Formula, Space group, System, Method, Remark, Result
amorphous Ga97Zr3 oxide, -, -, ML-r2SCAN+rVV10, a learned potential made the glass, density (d) 5.25 g/cm^3
Nb2BaS6, Pmma, "(001) surface, from the bulk band edges", ML-HSE06 hybrid DFT, -, IP 5.57 eV
"a-Si54C46 (at.%, 2.539 g/cm3)", -, -, ML-r2SCAN+rVV10, a learned potential made the glass, elastic modulus (E) 219 GPa
Si0.25Ge0.75–Si0.28125Ge0.71875 heterointerface on a (001) In0.25Ga0.75As substrate, -, -, ML-HSE06 + spin-orbit coupling, this method failed a lab check, VBO (first layer relative to the second layer) 0.02 eV